Neural-network predictions for known or invented materials.

BaLuTl4O7 (space group P21)
functional: ML-r²SCAN+U shifted to the HSE06 gap
refractive index at 589 nm: 2.63

LaY3Ge3Pt2 (space group P4_12_12)
functional: ML-r2SCAN
interband ε2 (1 eV): 22.6

TeAs2 (space group P2_1/c)
functional: ML-r2SCAN
Young's modulus: 32.3 GPa

Ag(111) on RuO2(100)
functional: ML-r²SCAN+rVV10
spacing: 1.82 Å